Estimates, from a fitted model

MnErCuO₃ sample notes — ML-estimated fundamental band gap should be 2.62 eV.

As for V₃Fe₂BO₁₂, its ML-estimated band gap is 2.1 eV.

Pr₅Cl₂O₁₂ -> ML-estimated fundamental gap: 5.0 electron volts

Cs₀.₆K₀.₄SnAuS₃    ML-estimated bandgap    2.53 eV